Estimates, from a fitted model

For each compound: ML-estimated formation enthalpy [eV/atom]; ML-estimated mean atomic volume [Å³]
Mg2Ag2Se3: -0.8, 22.1
Cu0.92Co2.07O2.84S1.16: -1.0, 11.70
C1 Nb2: -0.60, 13.89
Br6 Cs2 Dy1 Na1: -2.2, 36.2
I1 Li1 O5 Te1: -1.2, 13.82